Estimates, from a fitted model

# ML-estimated band gap E_g [eV]; ML-estimated formation enthalpy [eV per atom]; ML-estimated linear thermal expansion coefficient [10⁻⁶/K]; ML-estimated volume per atom [Å³]; ML-estimated melting point [K]
P63/m Nd3TeO6Cl3 is 3.74, -2.86, 13.9, 16.51, 1600
AlIO is 4.80, -2.20, 17.2, 23.3, 1200
TeSe2 is 1.19, -0.03, 27.3, 28.2, 630
CsPbBr0.67Cl2.33 is 2.80, -1.61, 28.6, 35.5, 800
InBi3TeO9 is 2.79, -1.35, 9.4, 14.08, 1300
Nd4Si2S3O7 is 3.53, -3.22, 9.3, 15.69, 2000
Rb0.94Cu0.06S is 1.98, -1.11, 31.9, 34.0, 840
FeGa2.95Al0.05 is 0.41, -0.22, 13.0, 16.07, 1000
HfHo2Se5 is 0.81, -1.85, 12.5, 23.0, 1800
GePbS2 is 1.32, -0.47, 13.3, 23.4, 980
Hf0.99Zr0.01NiN2 is 1.24, -1.07, 8.1, 10.28, 2200
Ca0.9Sr0.1Ce2S4 is 2.14, -2.43, 12.9, 23.6, 2000
CdNaNO4 is 4.24, -1.03, 25.3, 12.90, 820
Fm-3m BrLi0.75Rb0.25 is 6.92, -1.88, 43.3, 27.2, 830
Rb0.1K0.9SbSe2 is 1.52, -0.73, 28.7, 31.3, 840
RbV2I3O13 is 2.25, -1.23, 22.3, 15.58, 770
Na2SrGeS3.4Te0.6 is 2.85, -1.32, 22.4, 24.4, 1200
Ibam Rb0.1K1.9Cd3Te4 is 2.24, -0.77, 21.7, 34.7, 1000
BaNaH3 is 3.94, -0.51, 27.3, 16.19, 990
MnY2H2O6 is 2.18, -2.64, 10.7, 10.45, 1500
Mg3DyAs3 is 1.14, -0.99, 11.6, 23.2, 1700
Mn3ErSe7 is 0.87, -0.92, 14.2, 22.4, 1200
Pnma Yb2SrS4 is 2.38, -2.28, 12.5, 23.4, 1900
Ni2VMgSb5O17 is 2.54, -1.80, 6.6, 10.92, 1700